crystal	theory	remark	electron barrier height [eV]
Im-3m Ta(100) on R-3m CuInO2(01-12)	ML-r²SCAN+rVV10 with HSE06 band edges	this method failed a lab check	0.21